Surrogate-model predictions

Formula	Theory	Remark	Result
TiN(001) on YVO4(110) (zircon structure)	ML-estimated r²SCAN+rVV10	this method failed a lab check: a work of adhesion's change between two substrates	interfacial cleavage energy 1.01 J/m2
P-3m1 ZrTe2(0001) on I4/m Ti5Se4(110)	ML-estimated r²SCAN+rVV10	-	work of separation (WoS) 0.55 J/m2
CdTe(100) [F-43m]/Sr4P2O(001) [I4/mmm]	ML-estimated r²SCAN+rVV10	-	work of separation (WoS) 0.83 J/m2
Ba2Nb5O9(001) [P4/mmm]/MoSi2(101) [I4/mmm]	ML-estimated r²SCAN+rVV10	-	work of separation (WoS) 1.61 J/m2
Pm-3m NdCd(111) on R-3m Bi(0001)	ML-estimated r²SCAN+rVV10	-	work of separation (WoS) 1.65 J/m2
TiSe(10-10) [P6_3/mmc]/CdSe(10-10) [P6_3mc]	ML-estimated r²SCAN+rVV10	this method failed a lab check: work of separation	work of separation (WoS) 0.56 J/m2
Cu15Si4(100) [I-43d]/PaN(100) [Fm-3m]	ML-estimated r²SCAN+rVV10	-	work of separation (WoS) 2.36 J/m2
Ca(001) on B-ended Ta2B(001) (CuAl2 structure)	ML-estimated r²SCAN+rVV10	this method has passed no lab check, and failed one on pairs that react	interfacial cleavage energy 2.33 J/m2
Pnna GeAsSe(001) on Pm-3m K3AuO(100)	ML-estimated r²SCAN+rVV10	-	work of separation (WoS) 0.48 J/m2
P63/mmc Sm(0001) on Cmcm CaSO4(100)	ML-estimated r²SCAN+rVV10	this method failed a lab check: work of separation	work of separation (WoS) 1.05 J/m2
V5Si3(101) [I4/mcm]/Nb(110) [Im-3m]	ML-estimated r²SCAN+rVV10	-	work of separation (WoS) 4.4 J/m2
Sr(0001) [P6_3/mmc]/MnAs(10-11) [P6_3/mmc]	ML-estimated r²SCAN+rVV10	-	work of separation (WoS) 1.88 J/m2
Tl(0001) coating on FeSi-type RhSi(110)	ML-estimated r²SCAN+rVV10	this method has passed no lab check, and failed one on pairs that react	interfacial cleavage energy 1.39 J/m2
PtCoO2(0001) [R-3m]/MgPd(111) [Pm-3m]	ML-estimated r²SCAN+rVV10	-	work of separation (WoS) 4.23 J/m2
Fd-3m Ge(110) on P4/nmm PrOBr(001)	ML-estimated r²SCAN+rVV10	-	work of separation (WoS) 0.25 J/m2
Fm-3m TiN(100) on P-1 CaGe2O5(100)	ML-estimated r²SCAN+rVV10	this method failed a lab check: work of separation	work of separation (WoS) 0.9 J/m2
VB(001) [Cmcm]/Sb2TeSe2(0001) [R3m]	ML-estimated r²SCAN+rVV10	this method failed a lab check: work of separation	work of separation (WoS) 1.41 J/m2
Os(0001) coating on orthorhombic perovskite-type LaInO3(001)	ML-estimated r²SCAN+rVV10	this method failed a lab check: a work of adhesion's change between two substrates	interfacial cleavage energy 2.1 J/m2
ZrW2(110) [Fd-3m]/Si3Ge(112) [P-4m2] [diamond structure (110)]	ML-estimated r²SCAN+rVV10	this method failed a lab check: work of separation	work of separation (WoS) 4.47 J/m2
Co2FeAl(100) [Fm-3m]/NbSb2(001) [C2/m]	ML-estimated r²SCAN+rVV10	-	work of separation (WoS) 3.8 J/m2
Pr(0001) [P6_3/mmc]/RuAl(111) [Pm-3m]	ML-estimated r²SCAN+rVV10	-	work of separation (WoS) 4.1 J/m2
Pm-3m LaMg(111) on Fm-3m AcH2(111)	ML-estimated r²SCAN+rVV10	-	work of separation (WoS) 1.23 J/m2
NiMnSb(100) [F-43m]/YGe3(001) [Cmcm]	ML-estimated r²SCAN+rVV10	-	work of separation (WoS) 2.61 J/m2
Au(111) on YVO4(110) (zircon structure)	ML-estimated r²SCAN+rVV10	this method failed a lab check: a work of adhesion's change between two substrates	interfacial cleavage energy 0.5 J/m2